Within ML-HSE, the VSiF7 (0001) surface (P-3, no. 147) (from the bulk band edges) is found to have an ionization energy of 9.94 eV.
PbSn0.25Ti0.75O3/Na0.5Ag0.5TaO3 on SrHf0.5Ti0.5O3(001) was studied in an ML model of a dielectric-dependent hybrid + SOC (remark: this method failed a lab check), where its E_v(PbSn0.25Ti0.75O3) - E_v(Na0.5Ag0.5TaO3) equals 0.52 eV.